According to ML-DFT (r2SCAN), As4BiNaO12 [P21/c, monoclinic] has a hole eff. mass of 2.9 m0. According to ML-DFT (r2SCAN), O6SrWZr [P-31c, trigonal] has a hole eff. mass of 3 m0. At the ML-DFT (r2SCAN) level, Sr2B2O5 [P-1] shows a hole eff. mass of 5 m0. At the ML-r2SCAN+rVV10 level, Sn3I4Br8O36 [P-1] shows a hole eff. mass of 14 m0. According to ML-DFT (r2SCAN), BaZn(TeO3)Cl2 [Pnma] has a hole eff. mass of 7 m0. At the ML-r2SCAN+U level, BaCrCuF7 [C2, monoclinic] shows a hole eff. mass of 29 m0. At the ML-DFT (r2SCAN) level, CaCsF5Rb2 [Immm, orthorhombic] shows a hole eff. mass of 8 m0. According to ML-DFT (r2SCAN), BrO15Os3Sr5 [P63cm, hexagonal] has a hole eff. mass of 34 m0. According to ML-DFT (r2SCAN), Cs3ScAc2O6 [C2/m] has a hole eff. mass of 2.1 m0. At the ML-DFT (r2SCAN) level, BiMn2O10Si2Sm [C2, monoclinic] shows a hole eff. mass of 6 m0. At the ML-DFT (r2SCAN) level, Al14Li6Mg14O39 [C2/m, monoclinic] shows a hole eff. mass of 5 m0. According to ML-DFT (r2SCAN), tetragonal double perovskite O6Sr2WZn has a hole eff. mass of 1.5 m0. According to ML-r2SCAN+rVV10, H23C18N5O3 [R3m, rhombohedral] has a hole eff. mass of 10 m0. At the ML-r2SCAN+rVV10 level, As2MnSr2 [Ibam, orthorhombic] shows a hole eff. mass of 1.4 m0. At the ML-r2SCAN+rVV10, without spin-orbit coupling, averaged at 300 K, over all directions level, Ag8Cs2Li2O20Rb3Sb5 [I-42m, tetragonal] shows an average hole effective mass of 1.7 m0. According to ML-r2SCAN+U, O3VZn [Pnma, orthorhombic] has a hole eff. mass of 3.2 m0.